Values estimated by a neural network (not simulated directly).

crystal	space group	theory	direct optical absorption onset E$_{onset}$ at 10 μm⁻¹ [eV]
FeOH	Pmmn	ML-r²SCAN+U+rVV10 shifted to the HSE06 gap	2.95
LaSbSe4	P-1	ML-r²SCAN+rVV10 shifted to the HSE06 gap	2.14
MnZnS$_{2}$	Pmc2$_{1}$	ML-r²SCAN shifted to the HSE06 gap	4.01
Ca$_{3}$Sn$_{2}$Br$_{10}$Cl$_{2}$	Cmmm	ML-r²SCAN+rVV10 shifted to the HSE06 gap	2.42
MgZnTeS	R3m	ML-r²SCAN+rVV10 shifted to the HSE06 gap	3.93
Ag$_{3}$PaF$_{8}$	Pm-3m	ML-r²SCAN shifted to the HSE06 gap	4.80
CsRbGe$_{2}$Pb$_{2}$O$_{7}$	Cm	ML-r²SCAN shifted to the HSE06 gap	4.74
Fe$_{2}$Mn$_{2}$Ta$_{2}$O$_{9}$	P-3c1	ML-r²SCAN+U shifted to the HSE06 gap	3.87